Estimates for ideal, clean interfaces

Compound; Functional; Remark; Result
Fm-3m Ir(100) on P63/mmc K3Sb(0001); ML-estimated r2SCAN+rVV10; this method failed a lab check: work of separation; work of separation per unit area 1.68 J/m2
MgS(100) (Fm-3m) on Cs2TeBr6(100) (Fm-3m); ML-estimated r2SCAN+rVV10; -; work of separation per unit area 0.15 J/m2
PtTe2(0001) (P-3m1) on Ag2F(01-11) (P-3m1); ML-estimated r2SCAN+rVV10; -; work of separation per unit area 0.84 J/m2
Pm-3n Mo3Ga(110) on I4/mmm NbGa3(101); ML-estimated r2SCAN+rVV10; -; work of separation per unit area 4.54 J/m2
HfC(100) (Fm-3m) on AlGaN2(010) (Pmc21) [wurtzite (10-10)]; ML-estimated r2SCAN+rVV10; this method failed a lab check: work of separation; work of separation per unit area 1.71 J/m2
ZrO2(110) (Fm-3m) on Rb2PtC2(11-20) (P-3m1); ML-estimated r2SCAN+rVV10; -; work of separation per unit area 0.95 J/m2
TiSi2(010) (Cmcm) on Ba2OTe(001) (P4/nmm); ML-estimated r2SCAN+rVV10; this method failed a lab check: work of separation; work of separation per unit area 0.91 J/m2
Fm-3m Pt(111) on Pnma ZrGe(110); ML-estimated r2SCAN+rVV10; -; work of separation per unit area 3.71 J/m2
ZrRh3(111) (Pm-3m) on TaSi2(0001) (P6422); ML-estimated r2SCAN+rVV10; -; work of separation per unit area 5.14 J/m2
DyH2(110) (Fm-3m) on Cu3Al(100) (Pmmn); ML-estimated r2SCAN+rVV10; -; work of separation per unit area 1.85 J/m2
Tc(10-11) (P63/mmc) on ZrSiO4(110) (I41/amd); ML-estimated r2SCAN+rVV10; this method failed a lab check: work of separation; work of separation per unit area 1.64 J/m2
YB2(10-11) (P6/mmm) on HoN(100) (Fm-3m); ML-estimated r2SCAN+rVV10; this method failed a lab check: work of separation; work of separation per unit area 1.93 J/m2
Nb(100) (Im-3m) on MoO2(10-1) (P21/c); ML-estimated r2SCAN+rVV10; -; work of separation per unit area 3.21 J/m2
NaBr(100) (Fm-3m) on LaN(100) (Fm-3m); ML-estimated r2SCAN+rVV10; -; work of separation per unit area 0.35 J/m2
RuP2(010) (Pnnm) on LiCl(100) (Fm-3m); ML-estimated r2SCAN+rVV10; -; work of separation per unit area 0.29 J/m2
TaP(001) (I41md) on Pt2Si3(0001) (P63/mmc); ML-estimated r2SCAN+rVV10; -; work of separation per unit area 4.41 J/m2
BaSrTi2O6(110) (I4mm) [perovskite (100)] on LiH(100) (Fm-3m); ML-estimated r2SCAN+rVV10; -; work of separation per unit area 1.6 J/m2
LaRh(010) (Cmcm) on AgGaS2(101) (I-42d); ML-estimated r2SCAN+rVV10; this method failed a lab check: work of separation; work of separation per unit area 2.01 J/m2
TiSi2(010) (Fddd) on La(0001) (P63/mmc); ML-estimated r2SCAN+rVV10; -; work of separation per unit area 2.61 J/m2
Er(0001) (P63/mmc) on SrMg2N2(10-11) (P-3m1); ML-estimated r2SCAN+rVV10; this method failed a lab check: work of separation; work of separation per unit area 1.54 J/m2
Sc5Si3(0001) (P63/mcm) on Pt2B(0001) (P63/mmc); ML-estimated r2SCAN+rVV10; -; work of separation per unit area 3.75 J/m2
CuPd(110)/HfSiO4(100) stack; ML-estimated r2SCAN+rVV10; this method failed a lab check: a work of adhesion's change between two substrates; interface separation energy 1.02 J/m2
CuAu(001) (P4/mmm) on ZnSnP2(100) (I-42d); ML-estimated r2SCAN+rVV10; this method failed a lab check: work of separation; work of separation per unit area 2.12 J/m2
Sr3SnO(110) (Pm-3m) on Nb5N6(10-10) (P63/mcm); ML-estimated r2SCAN+rVV10; -; work of separation per unit area 1.77 J/m2
NbIr3(110) (Pm-3m) on AuSn(10-11) (P63/mmc); ML-estimated r2SCAN+rVV10; -; work of separation per unit area 3.51 J/m2
Pb(001)/YAlO3(010) stack; ML-estimated r2SCAN+rVV10; this method failed a lab check: a work of adhesion's change between two substrates; interface separation energy 1.11 J/m2
Co(0001) (P63/mmc) on CoSi2(110) (Fm-3m); ML-estimated r2SCAN+rVV10; -; work of separation per unit area 4.37 J/m2
Li2Te(110) (Fm-3m) on CaCrO4(100) (I41/amd); ML-estimated r2SCAN+rVV10; -; work of separation per unit area 0.68 J/m2
RuB2(110) (Pmmn) on CaZnF4(101) (I41/a); ML-estimated r2SCAN+rVV10; this method failed a lab check: work of separation; work of separation per unit area 1.42 J/m2
P63/mmc WSe2(0001) on P-3c1 Mg4Nb2O9(0001); ML-estimated r2SCAN+rVV10; -; work of separation per unit area 0.43 J/m2
XeF2(101) (I4/mmm) on AgTcO4(112) (I41/a); ML-estimated r2SCAN+rVV10; -; work of separation per unit area 0.3 J/m2
Ru(0001)/polar orthorhombic hafnia-type ZrO2(110) stack; ML-estimated r2SCAN+rVV10; this method failed a lab check: a work of adhesion's change between two substrates; interface separation energy 1.97 J/m2